Estimates, from a fitted model

Columns: ML-estimated melting temperature T_m [kelvin]; ML-estimated enthalpy of formation from the elements [eV/at.]
SnV2: 1600 -0.16
Na2Hg3WO7: 920 -1.37
BrO: 270 -0.07
BaCdPbSe4 (Ama2): 1100 -0.99
Ag3Cl6Ho: 740 -1.42
Sb2HSe2Cl3: 480 -0.51
P4PtO8: 750 -1.96
BaClBr (Pnma): 1100 -2.83
CsCoBr3 (P63/mmc): 810 -1.31
Pt5O2(PO4)2: 1400 -1.21
Ba2NiMo2F18: 710 -2.94
CaI3Rb: 850 -1.82
K2RuF6 (C2/m): 890 -2.57
InCu: 780 -0.07
CIO (Pmmn): 460 -0.39
Rh3Ge5: 1300 -0.46
MnIn: 1200 -0.02
Cu3Ga2S2: 1000 -0.48
CeC (Pnma): 2100 -0.46
Mg4CdAl2Te8: 1200 -0.82
Cs2SBr6: 810 -1.01
HfMg2O4 (Fd-3m): 2400 -3.42
Zn11Yb: 1000 -0.22
CdSi: 770 0.09
Ta0.9396V0.0604: 2900 -0.01
SbBr4: 360 -0.54
C19H15LiO6S4: 520 -0.24
Al2GaSb3: 1100 -0.25
EuGe2: 1300 -0.62
NiPd2: 1600 -0.04
P2Br7Cl: 330 -0.50
Cs2SrAg2Br2O8: 900 -1.02